Estimates, from a fitted model

ML-estimated formation enthalpy [eV/atom]:
K2SnF6 is -3.0
AgSeH3O5 (Cc) is -0.79
SrSe2 is -1.5
Ca6MnO8 is -3.0
TiHf3O8 is -3.7
BaLiN is -0.57
OAs6 is -0.23
PrK3BeF8 is -3.6
RbGdF4 is -4.0
Mg2Pd is -0.51
Ca3As2O8 is -2.6
Mg3Sc2Se6 is -1.7
Sr2As2O7 is -2.4
Y2Te3 is -1.6
KSr2IO6 is -2.0
Y3LaO6 is -3.9
Sr3N2 is -0.70
Co2SiH2O5 is -1.8
Rh3Al is -0.52
Ce7Al7Co6 is -0.49
NaIn2Te3I is -0.63
Y2Ge5 is -0.60
Ga5Pt is -0.34
Ta3Si8 is -0.41